compound & symmetry & method & estimated band-gap energy [eV] \\
\hline
Ca$_3$Zn$_3$V$_2$WO$_{14}$ & P321, no. 150 & ML-HSE & 4.4 \\
MnWO4 & Cm, no. 8 & ML-HSE & 2.8 \\
YAl3Te6 & P-31c & ML-DD-RSH-CAM with spin-orbit coupling & 2.4 \\
Pb2FePuO8 & Cmmm & ML-HSE & 2.1 \\
Sr2PbThTe4 & P2/m & ML-HSE & 0.0 \\
C$_5$H$_6$Au$_2$S$_5$ & P$\bar{1}$, no. 2 & ML-HSE & 2.2 \\
CaZn3S4 & Cmcm & an ML model of an optimally tuned hybrid with spin-orbit coupling & 3.9 \\
LiNbO$_3$ & Pna2$_1$, no. 33 & ML-GW (G0W0 from r2SCAN) & 5.1 \\
YMg2GaGe2 & Pmc21 & ML-HSE & 0.0 \\
MnZn$_2$Ga$_2$P$_4$ & P$\bar{4}$2$_1$m, no. 113 & ML-DD-r2SCANH with spin-orbit coupling & 1.5 \\
LaGaO2(O2) & P21/m & ML-HSE & 4.6 \\
Ag$_5$HS$_3$ & C2/m, no. 12 & ML-HSE & 1.0 \\